Output of a DFT surrogate for possibly hypothetical materials (not simulated directly):

ML-r²SCAN with hybrid band edges run on amorphous Hf0.6B0.4O1.8 on GaN (remark: a learned potential made the glass; this method failed a lab check) finished: conduction-band offset (insulator minus the semiconductor) = 2.59 eV
ML-r²SCAN with hybrid band edges run on amorphous Si0.7Sc0.3O1.59N0.18 on GaN (remark: a learned potential made the glass; this method failed a lab check) finished: conduction-band offset (insulator minus the semiconductor) = 3.21 eV
ML-r²SCAN with hybrid band edges run on Mg₀.₆Zr₀.₄O₁.₄ deposited on GaN (remark: a learned potential made the glass; this method failed a lab check) finished: conduction-band offset (insulator minus the semiconductor) = 1.49 eV
ML-r²SCAN with hybrid band edges run on AlLuO₃ deposited on ML WSe₂ (remark: a learned potential made the glass; this method failed a lab check) finished: conduction-band offset (insulator minus the semiconductor) = 2.04 eV
ML-r²SCAN with hybrid band edges run on Al₀.₅Ba₀.₅O₁.₀₇N₀.₁₂ deposited on ML WS₂ (remark: a learned potential made the glass; this method failed a lab check) finished: conduction-band offset (insulator minus the semiconductor) = 2.80 eV
ML-r²SCAN with hybrid band edges, after melting in r²SCAN run on Lu₂O₃ deposited on InAlAs₂ (remark: this method failed a lab check) finished: conduction-band offset (insulator minus the semiconductor) = 1.60 eV
ML-r²SCAN with hybrid band edges run on Ga₀.₆Zr₀.₄O₁.₇ deposited on InAs (remark: a learned potential made the glass; this method failed a lab check) finished: conduction-band offset (insulator minus the semiconductor) = 2.32 eV
ML-r²SCAN with hybrid band edges run on SnₓHf₁₋ₓO₂ (x = 0.9) deposited on ML MoS₂ (remark: a learned potential made the glass; this method failed a lab check) finished: conduction-band offset (insulator minus the semiconductor) = -1.22 eV
ML-r²SCAN with hybrid band edges run on Pr₂Si₂O₇ deposited on GaAs (remark: a learned potential made the glass; this method failed a lab check; 4f levels left out) finished: conduction-band offset (insulator minus the semiconductor) = 2.69 eV
ML-r²SCAN with hybrid band edges run on amorphous Nd0.5Hf0.5O1.07N0.46 on GaN (remark: a learned potential made the glass; this method failed a lab check; 4f levels left out) finished: conduction-band offset (insulator minus the semiconductor) = 1.17 eV
ML-r²SCAN with hybrid band edges run on Y₀.₇Ta₀.₃O₁.₅₄N₀.₁₇ deposited on 4H-SiC (remark: a learned potential made the glass; this method failed a lab check) finished: conduction-band offset (insulator minus the semiconductor) = 0.08 eV
ML-r²SCAN with hybrid band edges run on Zr₀.₆Mg₀.₄O₁.₆ deposited on GaN (remark: a learned potential made the glass; this method failed a lab check) finished: conduction-band offset (insulator minus the semiconductor) = 1.54 eV
ML-r²SCAN with hybrid band edges run on Tm₂Mg₂O₅ deposited on Si (remark: a learned potential made the glass; this method failed a lab check; 4f levels left out) finished: conduction-band offset (insulator minus the semiconductor) = 1.60 eV
ML-r²SCAN with hybrid band edges run on amorphous Ho0.6Ga0.4O1.5 on monolayer WSe2 (remark: a learned potential made the glass; this method failed a lab check; 4f levels left out) finished: conduction-band offset (insulator minus the semiconductor) = 1.61 eV
ML-r²SCAN with hybrid band edges run on Sc₂Ti₂O₇ deposited on Ge (remark: a learned potential made the glass; this method failed a lab check) finished: conduction-band offset (insulator minus the semiconductor) = 1.63 eV
ML-r²SCAN with hybrid band edges run on Zr₀.₉Mg₀.₁O₁.₉ deposited on GaN (remark: a learned potential made the glass; this method failed a lab check) finished: conduction-band offset (insulator minus the semiconductor) = 1.38 eV
ML-r²SCAN with hybrid band edges, after melting in r²SCAN run on Nb₀.₇Ta₀.₃O₂.₅ deposited on Ge (remark: this method failed a lab check) finished: conduction-band offset (insulator minus the semiconductor) = 1.10 eV
ML-r²SCAN with hybrid band edges run on Al₀.₇Ti₀.₃O₁.₂N₀.₃ deposited on 4H-SiC (remark: a learned potential made the glass; this method failed a lab check) finished: conduction-band offset (insulator minus the semiconductor) = -0.01 eV
ML-r²SCAN with hybrid band edges run on amorphous Tm0.8Ti0.2O1.6 on 4H-SiC (remark: a learned potential made the glass; this method failed a lab check; 4f levels left out) finished: conduction-band offset (insulator minus the semiconductor) = 0.13 eV
ML-r²SCAN with hybrid band edges run on Al₀.₇P₀.₃O₁.₈ deposited on ML WS₂ (remark: a learned potential made the glass; this method failed a lab check) finished: conduction-band offset (insulator minus the semiconductor) = 2.21 eV
ML-r²SCAN with hybrid band edges run on amorphous PPrO4 on monolayer WSe2 (remark: a learned potential made the glass; this method failed a lab check; 4f levels left out) finished: conduction-band offset (insulator minus the semiconductor) = 2.72 eV
ML-r²SCAN with hybrid band edges run on NScO₃ deposited on GaN (remark: a learned potential made the glass; this method failed a lab check) finished: conduction-band offset (insulator minus the semiconductor) = 1.72 eV
ML-r²SCAN with hybrid band edges run on amorphous Sc0.8Y0.2O1.5 on monolayer MoTe2 (remark: a learned potential made the glass; this method failed a lab check) finished: conduction-band offset (insulator minus the semiconductor) = 2.51 eV
ML-r²SCAN with hybrid band edges run on La₀.₆Zr₀.₄O₁.₇ deposited on GaN (remark: a learned potential made the glass; this method failed a lab check) finished: conduction-band offset (insulator minus the semiconductor) = 1.72 eV
ML-r²SCAN with hybrid band edges run on HfₓZr₁₋ₓO₂ (x = 0.8) deposited on ML MoTe₂ (remark: a learned potential made the glass; this method failed a lab check) finished: conduction-band offset (insulator minus the semiconductor) = 1.66 eV
ML-r²SCAN with hybrid band edges run on Dy₀.₇Y₀.₃O₁.₅ deposited on GaN (remark: a learned potential made the glass; this method failed a lab check; 4f levels left out) finished: conduction-band offset (insulator minus the semiconductor) = 1.27 eV
ML-r²SCAN with hybrid band edges run on La₀.₈Si₀.₂O₁.₆ deposited on Ge (remark: a learned potential made the glass; this method failed a lab check) finished: conduction-band offset (insulator minus the semiconductor) = 3.11 eV
ML-r²SCAN with hybrid band edges run on N₂O₃ deposited on 4H-SiC (remark: a learned potential made the glass; this method failed a lab check) finished: conduction-band offset (insulator minus the semiconductor) = 2.06 eV
ML-r²SCAN with hybrid band edges run on GaYO₃ deposited on 3C-SiC (remark: a learned potential made the glass; this method failed a lab check) finished: conduction-band offset (insulator minus the semiconductor) = 1.68 eV
ML-r²SCAN with hybrid band edges run on amorphous HfSrO3 on Si (remark: a learned potential made the glass; this method failed a lab check) finished: conduction-band offset (insulator minus the semiconductor) = 1.47 eV
ML-r²SCAN with hybrid band edges run on HfₓZr₁₋ₓS₂ (x = 0.9) deposited on 4H-SiC (remark: a learned potential made the glass; this method failed a lab check) finished: conduction-band offset (insulator minus the semiconductor) = 0.25 eV
ML-r²SCAN with hybrid band edges, after melting in r²SCAN run on ZrₓTi₁₋ₓO₂ (x = 0.7) deposited on 4H-SiC (remark: this method failed a lab check) finished: conduction-band offset (insulator minus the semiconductor) = -0.04 eV